Properties predicted by machine learning for possibly hypothetical materials.

According to ML-r²SCAN+rVV10 with HSE06 band edges, Ibam Ti6Ge5(110) on Pm-3m BaZrO3(100) (remark: this method failed a lab check) has an n-type Schottky barrier height of 0.98 eV.
At the ML-r²SCAN+rVV10 with HSE06 band edges level, a tetragonal HfSiS(001) contact to orthorhombic BaSi₂O₅(100) (remark: this method failed a lab check) shows an n-type Schottky barrier height of 5.03 eV.
According to ML-r²SCAN+rVV10 with HSE06 band edges, a cubic LaRu₂(100) contact to cubic SrTiO₃(100) (remark: this method failed a lab check) has an n-type Schottky barrier height of 0.23 eV.
At the ML-r²SCAN+rVV10 with HSE06 band edges level, a fcc Al(100) contact to tetragonal ZrO₂(100), lattice match 2 (remark: this method failed a lab check) shows an n-type Schottky barrier height of 1.00 eV.